Estimated by a model fitted to DFT

## Mo(110)/trigonal Si3N4(10-10) junction
ML-estimated r2SCAN+rVV10 results
remark: this method failed a lab check: work of separation
W_sep: 3.68 J/m^2

## ScAs(100)/Na3Sb(0001) junction
ML-estimated r2SCAN+rVV10 results
remark: this method failed a lab check: work of separation
W_sep: 0.43 J/m^2

## Pt3Ge(101)/LuPd(100) junction
ML-estimated r2SCAN+rVV10 results
W_sep: 4.41 J/m^2

## CoGe(100)/Cr3C2(001) junction
ML-estimated r2SCAN+rVV10 results
W_sep: 3.84 J/m^2

## P4/nmm Ta2Se(001) on P-43m Cu3VS4(100)
ML-estimated r2SCAN+rVV10 results
remark: this method failed a lab check: work of separation
W_sep: 0.64 J/m^2

## Co2MnGa(100)/Lu2O3(110) junction
ML-estimated r2SCAN+rVV10 results
remark: this method failed a lab check: work of separation
W_sep: 1.71 J/m^2

## Fm-3m NaH(100) on I-4 Cu2ZnGeTe4(001)
ML-estimated r2SCAN+rVV10 results
W_sep: 0.65 J/m^2

## Li2O(111)/cubic BN(111)B junction
ML-estimated r2SCAN+rVV10 results
W_sep: 2.5 J/m^2